# Neural-network predictions for real and hypothetical materials

With ML-r²SCAN with HSE06's shift, we obtain for a-Te₄₄Ge₃₀Si₂₆ (remark: a learned potential made the glass; this method failed a lab check) an estimated Tauc gap of 0.67 eV.
Calculations on a-Ge₄₅Sb₂₄Se₂₃S₈ with ML-r²SCAN with HSE06's shift (remark: a learned potential made the glass; this method failed a lab check) yield an estimated Tauc gap of 0.42 eV.